Surrogate-model predictions

* P63mc Ru7B3(11-20) on P213 RuSi(110): ML-estimated r2SCAN+rVV10 (remark: this method failed a lab check: work of separation) work per unit area to separate the interface into two free surfaces 4.67 J/m^2
* I4/mcm Nb5Si3(101) on P3121 GeO2(10-10): ML-estimated r2SCAN+rVV10 (remark: this method failed a lab check: work of separation) work per unit area to separate the interface into two free surfaces 3.32 J/m^2
* P-6m2 MoP(10-10) on Fd-3m Ag2MoO4(110): ML-estimated r2SCAN+rVV10 (remark: this method failed a lab check: work of separation) work per unit area to separate the interface into two free surfaces 1.39 J/m^2
* Al3Sc(111) on W2C(101) (ζ-Fe2N structure): ML-estimated r2SCAN+rVV10 (remark: this method has passed no lab check, and failed one on pairs that react) reversible work per unit area to separate the interface into two free surfaces 3.5 J/m^2